Surrogate-model predictions

Calculations on a Sb–Te defect pair (Sb<sub>Si</sub>–Te<sub>O</sub>) in α-quartz silicon dioxide with ML-HSE06 (remark: shallow levels aren't counted) yield a (2+/3+) thermodynamic transition level above the valence band edge of 0.29 eV.
With estimated HSE06, we obtain for I on O's site next to Mg on Hf's site in monoclinic HfO2 [P21/c] (remark: shallow levels aren't counted) a (+/3+) thermodynamic transition level above the valence band edge of 1.28 eV.